Estimates for ideal, clean interfaces

compound & theory & remark & interfacial work of separation [J/m^2] \\
\hline
tetragonal WSi2(001)/tetragonal MgSb2O6(100) interface & estimated r2SCAN+rVV10 & this method failed a lab check: work of separation & 2.8 \\
cubic NbN(100)/hexagonal Ti2GaC(0001) interface & estimated r2SCAN+rVV10 & - & 3.7 \\